Formula  Space group  Theory  Elastic constant (C66) [GPa]
monoclinic F2 Fe2 O8 Pb1 V2  C2/m  ML-r2SCAN+U  40.1
orthorhombic Co1 K2 Se2  Ibam  ML-r2SCAN+rVV10  8.8
triclinic Al1 Ca4 Fe1 O16 Ra4 Ta2  P-1  ML-r2SCAN+U  68.2
orthorhombic Cu1 Ge2 O7 Sr2  Pnma  ML-DFT-r2SCAN  34.2
LaIrC  P42/mmc  ML-DFT-r2SCAN  23.7
tetragonal Ni2 Pt2 Y1  I4/mmm  ML-DFT-r2SCAN  72.6
monoclinic B3 Co4 P1 Pt1 Sr2  P2/c  ML-DFT-r2SCAN  82.5
triclinic Ir1 Nb3 Pt4 Ru2 Zn8  P1  ML-DFT-r2SCAN  88.8
triclinic Cu1 F8 Li1 Pd2  P-1  ML-DFT-r2SCAN  23.0
orthorhombic Au3 Ge1 La2  Pmm2  ML-DFT-r2SCAN  27.8
tetragonal Au2 Er1 Mn2  I4/mmm  ML-DFT-r2SCAN  52.5
tetragonal Bi1 Ca1 Ni2 Si1  P4/nmm  ML-DFT-r2SCAN  29.7
tetragonal Ni4 Ti1 Zn3  I4/mmm  ML-DFT-r2SCAN  59.8
orthorhombic In4 La1 Li2  Pnma  ML-DFT-r2SCAN  33.2
triclinic C23H27ClO4  P1  ML-r2SCAN+rVV10  5.3
tetragonal C1 Ir1 La2 Mg1  P4_2/mmc  ML-DFT-r2SCAN  19.8
La6IrAg5  Cmmm  ML-DFT-r2SCAN  12.3
Ta2FeGe9  P4/mmm  ML-DFT-r2SCAN  90.8
Ca3In2S5Po  P4/mmm  ML-DFT-r2SCAN  40.0
Mg2Ti2Ag3W5  I41/amd  ML-DFT-r2SCAN  68.6
tetragonal Ag1 Fe1 Ga2 Ir4  P4/mmm  ML-DFT-r2SCAN  64.6
triclinic Cu1 In1 Pd1 Ta1  P1  ML-DFT-r2SCAN  69.7
cubic Au1 Ba1 Ga4 Rh5  P-43m  ML-DFT-r2SCAN  61.3
TmPdGa4  Cmcm  ML-DFT-r2SCAN  38.0